Machine-learning estimates for materials that may not exist:

[ML-r2SCAN] TiC [No. 225]: phonon-limited resistivity at 300 K = 12.1 μΩ cm
[ML-r2SCAN] Zr2Zn15Co2Ge5 [No. 187]: phonon-limited resistivity at 300 K = 50 μΩ cm
[ML-r2SCAN] Sr4ThRh4C7 [No. 164]: phonon-limited resistivity at 300 K = 52 μΩ cm
[ML-PBEsol] Y5Se4 [No. 12]: phonon-limited resistivity at 300 K = 94 μΩ cm
[ML-PBEsol + spin-orbit coupling] C15 Laves phase BaPt2: phonon-limited resistivity at 300 K = 33.8 μΩ cm
[ML-r2SCAN] Ti3TaFe2 [No. 8]: phonon-limited resistivity at 300 K = 40.5 μΩ cm
[ML-r2SCAN] HoGe2In [No. 225]: phonon-limited resistivity at 300 K = 25.9 μΩ cm
[ML-r2SCAN] Ir6Sn5Bi [No. 1]: phonon-limited resistivity at 300 K = 31.5 μΩ cm